Machine-learning estimates, not calculations

hexagonal La2O3, K–Si defect pair (K_i–Si_La)
functional: ML-estimated HSE06
pairing energy (energy cost of separating the pair) for neutral pair from neutral constituents: 1.29 eV